Crystal & Symmetry & System & Functional & Remark & Result \\
\hline
La2In6Ge6Bi2S15 & C2/c & temperature: 300 & ML-r2SCAN+rVV10 & - & mean κ_lat at 300 K with no phonon–isotope scattering (r2SCAN phonon BTE) 0.69 W m-1 K-1 \\
interface of La0.5Bi0.5ScO3 with Ca0.5Pb0.5ZrO3 (substrate: PbZr0.75Sn0.25O3(001)) & - & - & an ML model of a dielectric-dependent hybrid + spin-orbit coupling & this method failed a lab check & CBO (second layer relative to the first layer) 0.79 eV \\
boron scandium strontium oxide glass (B0.87Sc0.08Sr0.05O1.475) & - & - & ML-DFT (r2SCAN) & a learned potential made the glass & static relative permittivity ε_r 5.00 \\
Nb3Rh & Fm-3m & (111) surface & ML-DFT (r2SCAN) & - & work function Φ 3.68 eV \\
FeMoN3 & C2/c & - & ML-DFT (r2SCAN) & - & bulk modulus B 122 GPa \\
Tl2AuVSe4 & P2/c & (100)-oriented surface & ML-r2SCAN+rVV10 & - & ionisation energy 4.83 eV \\
CdNiPt3O8 & R-3m & nickel diffusion via vacancies, ion charge: 2, path: the easiest & ML-r2SCAN+U on a learned potential's paths & - & E_m 1.77 eV \\
La3Au2Tl3 & P-62m & (10-10)-oriented surface & ML-r2SCAN+rVV10 & - & surface formation energy 1.04 J/m2 \\
Ni3Cr electrode on amorphous ZrO2 & - & - & ML-DFT (r2SCAN) & a learned potential made the glass & ideal work of separation with unrelaxed surfaces 2.18 J/m2 \\
As3Mn(PO4)4 & Pm & - & ML-r2SCAN+U & - & predicted band gap E_g 0.99 eV \\
Mo3In3Sn2Sb & C2 & (20-1)-oriented surface & ML-r2SCAN+rVV10 & - & surface formation energy 1.32 J/m2 \\
Cs2ScPu3O12 & R-3m & at a temperature of 300 K & ML-r2SCAN+rVV10 & - & κ_L (isotopically pure) 2.44 W m-1 K-1 \\
monolayer Bi2Te3 supported on Cd(0001) & - & - & ML-r2SCAN+rVV10 & - & work of separation without relaxation 0.47 J/m2 \\
Im-3m Nb(100) on P3121 GaPO4(10-10) & - & - & ML-r2SCAN+rVV10 with HSE06 band edges & this method failed a lab check & Schottky barrier to the conduction band 0.77 eV \\
aluminum silicon titanium oxide glass (Si/(Al+Si+Ti) = 0.29, Ti/(Al+Si+Ti) = 0.03) & - & - & ML-DFT (r2SCAN) & a learned potential made the glass & ΔE_form -3.06 eV atom⁻¹ \\
Zr2Pd2Bi & P4/mbm & - & ML-DFT (r2SCAN) & - & bulk modulus B 129 GPa \\
C3Sb5As & C2/m & Sb_i diffusion, path: the easiest & ML-r2SCAN on a learned potential's paths & - & E_m 0.38 eV \\
amorphous Y66P34 oxide & - & - & ML-r2SCAN with HSE06's shift & a learned potential made the glass; this method failed a lab check & predicted optical gap E_opt from Tauc extrapolation 6.20 eV \\
silicon boron tantalum lanthanum oxide glass (B/(Si+B+Ta+La) = 0.17, Ta/(Si+B+Ta+La) = 0.14, La/(Si+B+Ta+La) = 0.12) & - & - & ML-r2SCAN with HSE06's shift & a learned potential made the glass; this method failed a lab check & predicted optical gap E_opt from Tauc extrapolation 5.61 eV \\
Ge-Se-As glass (33 at.% Se and 15 at.% As, balance Ge) & - & - & ML-r2SCAN+rVV10 & a learned potential made the glass & density (d) 4.89 g cm⁻³ \\
Ru2VGa & Fm-3m & - & ML-DFT (r2SCAN) & without LO-TO splitting & highest optical phonon frequency at Γ 248 1/cm \\
amorphous As45Ge55 & - & - & ML-r2SCAN+rVV10 & a learned potential made the glass & Young modulus 54 GPa \\
BaPd4In6 & P-6m2 & - & ML-DFT (r2SCAN) & - & G-modulus 29.0 GPa \\
Mg9In4Te9Se4S6 & P1 & (010) surface, from the bulk band edges & ML-r2SCAN+rVV10 & - & ionisation energy 5.60 eV \\